# Learned estimates of DFT results for possibly hypothetical materials

amorphous carbon-hydrogen (93 at.% C and 7 at.% H, mass density 3.081 g cm⁻³)
functional: ML-r2SCAN+rVV10
remark: a learned potential made the glass
Young modulus: 689 GPa

Hf0.54La0.33Fe0.13 metallic glass
functional: ML-r2SCAN
remark: a learned potential made the glass; the modulus is about 15% above a fully relaxed glass's
Young modulus: 47.8 GPa

Co0.81Ti0.11B0.08 metallic glass
functional: ML-r2SCAN
remark: a learned potential made the glass; the modulus is about 15% above a fully relaxed glass's
Young modulus: 156 GPa

a-Si0.49Zr0.26Hf0.25O2
functional: ML-r2SCAN+rVV10
remark: a learned potential made the glass
Young modulus: 90 GPa

amorphous strontium oxide
functional: ML-r2SCAN+rVV10
remark: a learned potential made the glass
Young modulus: 52.5 GPa

amorphous La64Si36 oxynitride with 10% N
functional: ML-r2SCAN+rVV10
remark: a learned potential made the glass
Young modulus: 81 GPa

W0.87B0.13 metallic glass
functional: ML-r2SCAN
remark: a learned potential made the glass; the modulus is about 15% above a fully relaxed glass's
Young modulus: 245 GPa

a-Zn0.57Zr0.36Si0.04Al0.03O1.42
functional: ML-r2SCAN+rVV10
remark: a learned potential made the glass
Young modulus: 109 GPa

amorphous B75H25 at 2.023 g/cm³
functional: ML-r2SCAN+rVV10
remark: a learned potential made the glass
Young modulus: 235 GPa

amorphous niobium silicon oxynitride (Si/(Nb+Si) = 0.41, N/(N+O) = 0.12)
functional: ML-r2SCAN+rVV10
remark: a learned potential made the glass
Young modulus: 76 GPa

amorphous Ni44Ga39Ti17 oxide
functional: ML-r2SCAN+rVV10
remark: a learned potential made the glass
Young modulus: 108 GPa

Hf0.78Cr0.1B0.12 metallic glass
functional: ML-r2SCAN
remark: a learned potential made the glass; the modulus is about 15% above a fully relaxed glass's
Young modulus: 97 GPa